Machine-learning estimates, not calculations

rutile titanium dioxide in P42/mnm, #136, V_{Ti}-mediated Ta_{Ti} diffusion, q=-3 / ML-predicted HSE06 hybrid DFT / migration barrier: 2.59 eV